A machine-learned model estimated all of the following values to approximate the stated functional; they are not calculations or measurements. Some random noise has been added.

ML-HSE06 predicts the overall cluster binding energy (all species neutral, positive when more stable than the fully separated parts) for a monovacancy with one Sn and one In substituted in its first shell in Ge (Fd-3m) to be about 1.61 eV.
Our ML-r2SCAN estimate of the minimum segregation energy (interface minus semiconductor interior, at the most favourable site) for Ga on the Si sublattice at the interface of Si(001) with an overlayer of BaSi6 (remark: an idealized interface) is -1.2 eV.
The ML-r2SCAN result for the relaxed separation work (lower of the values for leaving the impurity on the film or on the substrate) of Co-ended FeSi-type CoSi(111) covered first with an amount of Ti equivalent to 0.71 ML and then with CoAl(110) (remark: not checked against measurements) is about 4.02 J/m².
Based on ML-r2SCAN, the relaxed separation work for the Cr(110)/niobium monoxide-type NbO(110) junction incorporating 6.7 C atoms per square nanometre (remark: not checked against measurements) is estimated at 3.2 J/m².
Property: binding energy; system: interstitial Li and one Br atom in place of a host P atom in adjacent positions in the zinc-blende GaP lattice (remark: all defects neutral); ML-HSE06 value: 0.9 eV.
Going by ML-r2SCAN, the segregation energy (dopant energy at the best interface site minus that inside the semiconductor) for an extra Fe atom between lattice sites at the plane of contact between AuCu and Ge(110) (remark: an idealized interface) should be -2.0 eV.
Result for Bi occupying one Si site at the interface of LaGe (relaxed from COD 7222537) on Si(001) (remark: an idealized interface), ML-r2SCAN level, energy of segregation (dopant at the optimal interface site minus dopant in the semiconductor): -1.9 eV.
Within the ML-HSE06 approximation, the total binding energy (neutral cluster relative to all its separate neutral parts, positive if bound) for a dopant-vacancy complex of composition SnBe3V in silicon takes the value 5.34 eV.
For Bi substituting for Si located at the Si(111)/Lu boundary (remark: an idealized interface), the interfacial segregation energy (energy at the preferred interface site, taking the semiconductor interior as zero) expected from ML-r2SCAN is -1.5 eV.
Note that the ML-r2SCAN+rVV10 work of adhesion (energy per area to part the interface into relaxed surfaces, leaving the impurity where the energy is lower) for α-cristobalite-type SiO2(111) coated with W(110), with 0.20 ML of P at the boundary (remark: this method failed a lab check: a work of adhesion's change between two substrates) is about 0.4 J/m2.
In the case of Al on a host lattice site at an interface site in the PtIn2/Si(111) stack (remark: an idealized interface), the best-site segregation energy from ML-r2SCAN is about -1.6 eV.
